Surrogate-model predictions

With estimated r²SCAN+rVV10, we obtain for Pm-3m NiAl(110) on F-43m Li2AgSb(110) (remark: this method failed a lab check: work of separation) an ideal work of separation of 1.66 J m⁻².

With estimated r²SCAN+rVV10, we obtain for tetragonal CoGa$_{3}$ (111)/orthorhombic Cu$_{3}$Al (100) an ideal work of separation of 2.36 J m⁻².